Estimates for ideal, clean interfaces

Calculations on lead sulfide (111) on top of CaZn2As2 (0001) with estimated r2SCAN+rVV10 yield a work of separation of 0.48 J/m².

With estimated r2SCAN+rVV10, we obtain for R-3c Ni3C(10-14) on Cmmm Nb5B6(010) a work of separation of 5.05 J/m².

Calculations on TiGa3 (112) on top of tantalum hemicarbide (0001) with estimated r2SCAN+rVV10 yield a work of separation of 4.13 J/m².

Calculations on Ccce AuSn4(010) on P63/mmc Hf2S(10-12) with estimated r2SCAN+rVV10 yield a work of separation of 2.58 J/m².

Calculations on indium (101) on top of niobium (111) with estimated r2SCAN+rVV10 yield a work of separation of 2.92 J/m².

Calculations on R-3m RbYS2(10-14) on F-43m InP(110) with estimated r2SCAN+rVV10 yield a work of separation of 0.59 J/m².

Calculations on Fd-3m Bi2Ru2O7(100) on Fm-3m Cu(100) with estimated r2SCAN+rVV10 yield a work of separation of 1.67 J/m².

Calculations on V3Sn (110) on top of Nb2Se (001) with estimated r2SCAN+rVV10 yield a work of separation of 3 J/m².